{"compound": "Ga2Sn3Se2", "space_group": "Pnnm", "method": "ML-r2SCAN+rVV10", "absorptive part of the interband relative permittivity at 0.75 eV": 15.3}
{"compound": "SnGaInZn₄O₉", "space_group": "#74", "method": "ML-r2SCAN meta-GGA", "highest long-wavelength LO phonon frequency ωLO [cm⁻¹]": 671}
{"compound": "Ba₅Nb₄O₁₅(0001) (P-3m1) covered by Gd₂Ti₂O₇(100) (Fd-3m)", "method": "ML-r2SCAN+rVV10", "interfacial dipole energy [eV]": 1.76}
{"compound": "ZnSiO₃", "space_group": "#148", "method": "ML-r2SCAN meta-GGA", "predicted minimum direct band gap [eV]": 5.02}
{"compound": "ZrVAgO₄", "space_group": "#15", "method": "ML-r2SCAN meta-GGA", "predicted minimum direct band gap [eV]": 0.89}
{"compound": "ScTe", "space_group": "Fm-3m", "method": "ML-r2SCAN+rVV10", "CIELAB lightness L*": 49.1}
{"compound": "PtMoTiZr", "space_group": "#216", "method": "ML-r2SCAN meta-GGA", "reflectance trough wavelength [nm]": 567}
{"compound": "GdKGeSe₄", "space_group": "#4", "system": "T = 300 K", "method": "ML-r2SCAN+rVV10", "thermal-conductivity-weighted median phonon lifetime [ps]": 8.8}
{"compound": "C₈H₈Mg₁₄P₂Sn₄", "space_group": "#14", "method": "ML-r2SCAN+rVV10", "speed of sound (transverse waves) [km s⁻¹]": 3.37}
{"compound": "Ti₆MgP₆C₄", "space_group": "#164", "method": "ML-r2SCAN meta-GGA", "luminous transmittance T_lum for a 10 nm thin film [%]": 25.8}
{"compound": "PtV₇Al₇ScO₂₄(01-15)", "space_group": "#166", "system": "from the bulk band edges", "method": "ML-r2SCAN+U", "E_vac − E_CBM [eV]": 4.43}
{"compound": "Mg₄Ni₃Al", "space_group": "#123", "method": "ML-r2SCAN meta-GGA", "single-crystal elastic constant C66 [GPa]": 71.8}
{"compound": "Li₆B₄O₉(10-2)", "space_group": "#14", "method": "ML-r2SCAN meta-GGA", "half the trace of the surface stress tensor (tensile positive) [N/m]": 0.05}
{"compound": "Ta2CoPd18RuPt2", "space_group": "P-1", "method": "ML-r2SCAN meta-GGA", "reflectivity at 550 nm [%]": 64.6}
{"compound": "MoRb₂Se₄", "space_group": "#62", "method": "ML-HSE06 hybrid DFT", "predicted band gap including spin-orbit coupling [eV]": 1.58}
{"compound": "NbFe₄GeB₂", "space_group": "#140", "method": "ML-r2SCAN meta-GGA", "ρλ product along the best axis [×10⁻¹⁶ Ω m²]": 16.8}